Rough figures, taken from calculations and perturbed at random.

With the approximate HSE06 functional, the migration barrier (in all three dimensions) for diffusion of zinc-site lithium via zinc vacancies in zinc-blende SeZn (-3 charge state) (remark: The guest and the vacancy have formal charges of one sign, so they may repel, and be kept together only by the definition) works out to about 1.2 eV.
In this work, the transition level above valence band (+2/0) for a carbon atom occupying an oxygen lattice site (C_O) in low quartz (O2Si) at the approximate PBE0 level is 2.49 eV.
In the approximate HSE06 description of interstitial ruthenium diffusion in rutile GeO2 (+2 charge state), the migration barrier (along [1 0 0]) is 3.0 eV.
For reference, the approximate r2SCAN transition level above valence band (+4/-1) for a zinc–carbon defect pair (Zn_Ga–C_N) in wurtzite GaN (P6_3mc, No. 186) is 0.4 eV.
In the case of a rhenium–oxygen defect pair (Re_Mo–O_S) in 2H-MoS2 (P6_3/mmc, No. 194), the lowest energy found relative to the nearest pair (charge +1, 5.08 Å apart) from approximate r2SCAN is about 0.0 eV.
With the approximate r2SCAN functional, the segregation energy (from the interior of Si) for substitutional C on Ge or Si sites at the Si0.5Ge0.5/Si(001) interface (0.84×10¹⁴ per cm²) (remark: the alloy is an ordered stand-in) works out to -0.04 eV.
Approximate HSE06 metastable transition level below conduction band (-1/-2) for a silicon–calcium defect pair (Si_Hf–Ca_Hf) in baddeleyite-type HfO2: about 4.63 eV.
Property: segregation energy (from the interior of GaAs); system: substitutional Sc on the Ga or In site at the In0.25Ga0.75As/GaAs(001) heterointerface (0.78×10¹⁴ per cm²); approximate r2SCAN value: about -0.3 eV.
Note that the approximate r2SCAN vacancy formation energy for diffusion of silver-site copper via silver vacancies in fcc Ag is about 1.14 eV.
We consider the In0.4375Al0.5Ga0.0625P/GaAs heterojunction on a (001) GaAs substrate, for which the approximate HSE06 + SOC electron barrier from the first layer into the second is 0.13 eV.
Here the unrelaxed work of separation for the 1L-SnSe/RhTe2 interface is given by approximate r2SCAN+rVV10 as 0.36 J/m².
